Values estimated by a neural network for materials that may not exist (not calculations).

compound  symmetry  system  method  defect formation energy [eV]
SnIrNiLaP  P4/nmm  neutral vacancy on the Ni sublattice (VNi), under nickel-rich conditions  ML-DFT (r2SCAN)  0.66
MnBaO<sub>3</sub>  P-6m2  neutral vacancy on the O sublattice (VO), under oxygen-rich conditions  ML-DFT (r2SCAN)  3.21
Hf2Cd3Co6Ag5Ir4  P3m1  neutral Co vacancy, Co-rich  ML-DFT (r2SCAN)  0.81
Au<sub>2</sub>Cr<sub>3</sub>CsS<sub>5</sub>  Fmmm  neutral vacancy on the S sublattice (VS), under sulfur-rich conditions  ML-DFT (r2SCAN)  2.63
Ta<sub>4</sub>TiB<sub>10</sub>  C2/m  neutral vacancy on the B sublattice (VB), under boron-rich conditions  ML-DFT (r2SCAN)  -0.08
CaBi4O9  Cmc21  neutral O vacancy, O-rich  ML-DFT (r2SCAN)  0.63
In<sub>5</sub>Ag<sub>5</sub>Ca<sub>2</sub>  Pmmm  neutral vacancy on the In sublattice (VIn), under indium-rich conditions  ML-r2SCAN+rVV10  0.88
TeLu<sub>2</sub>O<sub>2</sub>  I4/mmm  neutral vacancy on the O sublattice (VO), under oxygen-rich conditions  ML-DFT (r2SCAN)  6.65
Lu2TiO5  Pnma  neutral Ti vacancy, Ti-rich  ML-DFT (r2SCAN)  14.31
CaBa2Os3Si9  Cmmm  neutral Ba vacancy, Ba-rich  ML-DFT (r2SCAN)  3.53
Mn<sub>5</sub>TeMoSe<sub>6</sub>O<sub>8</sub>  P3  neutral vacancy on the Se sublattice (VSe), under selenium-rich conditions  ML-DFT (r2SCAN)  0.84
HfV3N4  Cmmm  neutral N vacancy, N-rich  ML-DFT (r2SCAN)  2.28
H<sub>2</sub>Fe<sub>3</sub>NbO<sub>8</sub>  P4<sub>3</sub>32  neutral vacancy on the O sublattice (VO), under oxygen-rich conditions  ML-r2SCAN+rVV10  3.32
SnLaGe  Cmcm  neutral vacancy on the Ge sublattice (VGe), under germanium-rich conditions  ML-r2SCAN+rVV10  1.42
TiTaNb2C4  R-3m  neutral Ta vacancy, Ta-rich  ML-DFT (r2SCAN)  4.80
BaNiF4  Cmc21  neutral F vacancy, F-rich  ML-DFT (r2SCAN)  5.38
AlCuGeS<sub>4</sub>  I-4  neutral vacancy on the S sublattice (VS), under sulfur-rich conditions  ML-DFT (r2SCAN)  2.43
C-type Nd<sub>2</sub>O<sub>3</sub>  -  neutral vacancy on the O sublattice (VO), under oxygen-rich conditions  ML-DFT (r2SCAN)  6.72
W<sub>2</sub>Ta<sub>2</sub>BaTl<sub>3</sub>O<sub>12</sub>  Pn-3m  neutral vacancy on the O sublattice (VO), under oxygen-rich conditions  ML-DFT (r2SCAN)  5.80
VInMg<sub>2</sub>O<sub>6</sub>  R3  neutral vacancy on the O sublattice (v<sub>O</sub>), under oxygen-rich conditions  ML-DFT (r2SCAN)  3.75
La<sub>4</sub>Cr<sub>7</sub>As<sub>8</sub>Pt  I4/mmm  neutral vacancy on the Cr sublattice (VCr), under chromium-rich conditions  ML-DFT (r2SCAN)  0.62
FeHf  Amm2  neutral vacancy on the Hf sublattice (VHf), under hafnium-rich conditions  ML-DFT (r2SCAN)  3.19
GeSi2O2  P42/mcm  neutral O vacancy, O-rich  ML-hybrid DFT (HSE06)  5.01
orthorhombic SnCaO<sub>3</sub>  -  neutral vacancy on the O sublattice (VO), under oxygen-rich conditions  ML-DFT (r2SCAN)  4.79